Estimated by a model fitted to DFT

{"formula": "2H-tungsten(IV) selenide", "sg": "P63/mmc, #194", "case": "C–H defect pair (C(Se)–H(i))", "xc": "ML-predicted DFT-HSE06", "binding energy (positive means attraction) for (C(Se)-H(i))⁻ from C(Se)⁻ + H(i)⁰ [eV]": 2.91}
{"formula": "Ge (germanium)", "case": "Cl–Li defect pair (Cl(i)–Li(i))", "xc": "ML-predicted DFT-HSE06", "binding energy (positive means attraction) for (Cl(i)-Li(i))²⁺ from Cl(i)⁺ + Li(i)⁺ [eV]": 0.03}
{"formula": "ordered Hf0.5Zr0.5O2", "sg": "Pc, #7", "case": "Ge–Mg defect pair (Ge(Zr)–Mg(Hf)), ordered alloy phase", "xc": "surrogate DFT-HSE06", "binding energy (positive means attraction) for (Ge(Zr)-Mg(Hf))⁰ from Ge(Zr)⁰ + Mg(Hf)⁰ [eV]": 0.79}
{"formula": "β-gallia", "sg": "C2/m, #12", "case": "vacancy-mediated Na diffusion on the Ga sublattice, -5 charge state", "xc": "estimated DFT-r2SCAN", "migration barrier [eV]": 1.89}
{"formula": "ZnSe (zinc(II) selenide)", "case": "vacancy-mediated Be diffusion on the Zn sublattice, -2 charge state", "xc": "ML-DFT-r2SCAN", "migration barrier [eV]": 1.48}
{"formula": "m-hafnium dioxide", "case": "Ca–Si defect pair (Ca(Hf)–Si(O))", "xc": "ML-estimated DFT-HSE06", "remark": "shallow levels aren't counted", "ε(2+/0) − E_v [eV]": 3.16}
{"formula": "CdTe (cadmium(II) telluride)", "case": "Cd–N defect pair (Cd(Te)–N(i))", "xc": "ML-estimated DFT-HSE06", "binding energy (positive means attraction) for Fermi level in the middle of the gap [eV]": 1.42}
{"formula": "wurtzite beryllia", "sg": "P63mc, #186", "case": "Cl–K defect pair (Cl(i)–K(i))", "xc": "ML-estimated DFT-HSE06", "remark": "shallow levels aren't counted", "ε(+/0) − E_v [eV]": 4.99}
{"formula": "MgO", "sg": "Fm-3m", "case": "interstitial Cl next to interstitial F", "xc": "ML-predicted DFT-HSE06", "binding energy (positive means attraction) for (Cl(i)-F(i))²⁻ from Cl(i)⁻ + F(i)⁻ [eV]": 0.18}
{"formula": "monoclinic zirconium oxide", "case": "Be–Ti defect pair (Be(Zr)–Ti(Zr))", "xc": "ML-predicted DFT-HSE06", "remark": "shallow levels aren't counted", "ε(2+/+) − E_v [eV]": 0.39}
{"formula": "ZnTe (zinc telluride)", "case": "P–N defect pair (P(Te)–N(i))", "xc": "ML-DFT-HSE06", "binding energy (positive means attraction) for Fermi level at the conduction band minimum [eV]": -0.05}
{"formula": "rutile stannic oxide", "sg": "P42/mnm, #136", "case": "Ge(i) diffusion, +4 charge state", "xc": "estimated DFT-r2SCAN", "migration barrier [eV]": 0.51}
{"formula": "beta-Si3N4", "sg": "P63/m", "case": "Se on N's site next to Zr on Si's site", "xc": "surrogate DFT-HSE06", "binding energy (positive means attraction) for (Se(N)-Zr(Si))³⁻ from Se(N)⁻ + Zr(Si)²⁻ [eV]": 0.19}
{"formula": "tetragonal SrTiO3", "sg": "I4/mcm", "case": "Be on Ti's site next to Sn on Sr's site", "xc": "surrogate DFT-HSE06", "binding energy (positive means attraction) for (Be(Ti)-Sn(Sr))²⁺ from Be(Ti)⁰ + Sn(Sr)²⁺ [eV]": 0.38}
{"formula": "4H-SiC", "sg": "P63mc", "case": "Sc on Si's site next to Zn on C's site", "xc": "surrogate DFT-HSE06", "binding energy (positive means attraction) for (Sc(Si)-Zn(C))⁰ from Sc(Si)⁻ + Zn(C)⁺ [eV]": 1.21}
{"formula": "anatase titania", "sg": "I41/amd, #141", "case": "N–F defect pair (N(O)–F(i))", "xc": "ML-DFT-HSE06", "binding energy (positive means attraction) for neutral defects [eV]": 1.51}
{"formula": "orthorhombic yttrium trifluoride", "sg": "Pnma, #62", "case": "Pt(i) diffusion, neutral", "xc": "surrogate DFT-HSE06", "migration barrier [eV]": 1.13}
{"formula": "alpha-quartz silicon dioxide", "sg": "P3221, #154", "case": "As–Hf defect pair (As(Si)–Hf(Si))", "xc": "ML-DFT-HSE06", "binding energy (positive means attraction) for (As(Si)-Hf(Si))⁻ from As(Si)⁻ + Hf(Si)⁰ [eV]": 0.81}
{"formula": "ordered crystalline indium gallium zinc oxide", "sg": "P2/m, #10", "case": "Ti(i) diffusion, +3 charge state", "xc": "ML-predicted DFT-r2SCAN", "migration barrier [eV]": 1.38}
{"formula": "diamond cubic Si", "sg": "Fd-3m", "case": "interstitial Cr next to interstitial Fe", "xc": "ML-DFT-HSE06", "binding energy (positive means attraction) for Fermi level at the valence band maximum [eV]": 0.14}
{"formula": "zinc-blende Si0.5Ge0.5", "sg": "F-43m, #216", "case": "P-on-Si substitution neighboring a vanadium-on-Ge substitution, ordered alloy phase", "xc": "surrogate DFT-HSE06", "binding energy (positive means attraction) for (P(Si)-vanadium(Ge))²⁺ from P(Si)⁺ + vanadium(Ge)⁺ [eV]": -0.12}
{"formula": "TiN (titanium mononitride)", "case": "vacancy-mediated Cl diffusion on the Ti sublattice", "xc": "estimated DFT-r2SCAN", "migration barrier [eV]": 3.6}
{"formula": "rutile germanium oxide", "sg": "P42/mnm, #136", "case": "vacancy-mediated Ga diffusion on the Ge sublattice, -5 charge state", "xc": "ML-predicted DFT-r2SCAN", "migration barrier [eV]": 2.53}
{"formula": "α-aluminium oxide", "sg": "R-3c, #167", "case": "Fe–Zr defect pair (Fe(Al)–Zr(Al))", "xc": "ML-DFT-HSE06", "binding energy (positive means attraction) for (Fe(Al)-Zr(Al))⁰ from Fe(Al)⁻ + Zr(Al)⁺ [eV]": 1.02}